ML-DFT-r2SCAN predicts that cubic Ba₇Te₈O₂₄ (Pm3̄m, cubic) has an estimated band gap of 1.41 eV.

ML-r2SCAN+rVV10 predicts that AgTeRe2O8 (C2/m) has an estimated band gap of 0.00 eV.

ML-r2SCAN+U predicts that Ba6Cr2Fe2BSbO18 (P-1) has a hole mass of 10.5 m_e.

ML-r2SCAN+U predicts that monoclinic YMnF₇ (P2₁/c, monoclinic) (remark: without LO-TO splitting) has a highest zone-center phonon frequency of 693 cm-1.